Within ML-r2SCAN with HSE06's shift, amorphous Ti71Ca21P8 oxide (remark: a learned potential made the glass; this method failed a lab check) is found to have a predicted Tauc-plot optical bandgap of 4.22 eV.
Within an ML model of a dielectric-dependent hybrid + spin-orbit coupling, YScO3/SrHf0.5Ge0.5O3 on LaScO3(001) (remark: this method failed a lab check) is found to have a valence band offset ΔEv (positive if lower in SrHf0.5Ge0.5O3) of 0.48 eV.
Within ML-r2SCAN+rVV10, the (0001) surface of Ta2HgS4 (R-3m) is found to have a WF of 5.69 eV.
Within ML-r2SCAN+rVV10, SbNS (P2_1/c) is found to have a shear modulus G of 5.3 GPa.
Cu6P2C2Se3O3 (Pmn2_1) was studied in ML-r2SCAN, where its shear modulus G equals 24.2 GPa.
Within ML-r2SCAN+rVV10, amorphous silicon phosphorus lithium oxide (P/(Si+P+Li) = 0.08, Li/(Si+P+Li) = 0.04) (remark: a learned potential made the glass) is found to have a mass per unit volume of 2.25 g/cm3.
ML MoTe2/ZrSiS was studied in ML-r2SCAN+rVV10 with HSE06 band edges (remark: this method failed a lab check), where its electron barrier height equals 1.06 eV.
Within ML-r2SCAN, the interface between Ta3Zr and a-HfSiO4 (remark: a learned potential made the glass; this method failed a lab check) is found to have a WF_eff of 4.00 eV.
Sr2ClOF (P2_1/m) was studied in ML-r2SCAN, where its shear modulus G equals 16.8 GPa.
The (101) surface of LiBaAgTe2 (I-4m2) (from the bulk band edges) was studied in ML-HSE06, where its ionization energy equals 4.81 eV.
C19H24N4O3 (P1) was studied in ML-r2SCAN, where its me* equals 8.4 m_e.
Within ML-r2SCAN+rVV10 with HSE06 band edges, monolayer WSi2N4 on Zn(10-10) (remark: this method failed a lab check) is found to have an electron barrier height of 1.17 eV.
Within ML-r2SCAN+rVV10, amorphous Si–As–Te–Se (36 at.% Si, 27 at.% As, 13 at.% Te and 24 at.% Se) (remark: a learned potential made the glass) is found to have a formation energy of -0.08 eV/atom.
Within ML-r2SCAN, Ga-1212 (GaCu2YSr2O7) (temp. 300 K) is found to have a lattice thermal conductivity without isotope scattering of 3.03 W/(m K).
Within ML-r2SCAN, the interface between BiW and a-SiO2 (remark: a learned potential made the glass; this method failed a lab check) is found to have a WF_eff of 3.99 eV.
amorphous silicon barium boron oxide (Ba/(Si+Ba+B) = 0.24, B/(Si+Ba+B) = 0.04) was studied in ML-r2SCAN with HSE06's shift (remark: a learned potential made the glass; this method failed a lab check), where its predicted Tauc-plot optical bandgap equals 6.35 eV.